Formula	Symmetry	System	Method	Remark	Result
MoZn$_{2}$(11$\bar{2}$2) slab	P6$_{3}$/mmc, #194	-	ML-DFT-PBEsol	-	work function Φ 4.45 eV
Ti$_{3}$VN$_{4}$	Pm$\bar{3}$m, #221	Ti–V antisite pair, charge: 0	ML-DFT (r2SCAN)	-	E$_{f}$ (close antisite pair) 0.22 eV
amorphous SiO2/HfO2 with an oxide layer of Ti, at 3.6×10¹⁴ cations/cm²	-	-	ML-DFT (r2SCAN)	a learned potential made the glass; this method failed a lab check; the HfO2 is largely crystalline	V$_{t}$ shift -0.090 V
ZnAl$_{2}$S$_{4}$(100) slab	P1, #1	-	ML-DFT (r2SCAN)	-	surface energy σ 0.63 J/m^2
TlMg$_{2}$TaO$_{6}$	Fm$\bar{3}$m, #225	-	ML-hybrid DFT (HSE06)	-	predicted band gap E$_{g}$ 3.25 eV
YBiHf$_{2}$O$_{7}$	Cc, #9	-	ML-DFT (r2SCAN)	-	modulus of rigidity (G) 69 GPa
Zr2TiZn	Fm-3m	-	ML-DFT (r2SCAN)	-	plasma energy ħω_p 2.71 eV
TaMn2MoAs6	Cmcm	-	ML-DFT-PBEsol	-	bulk modulus B 146 GPa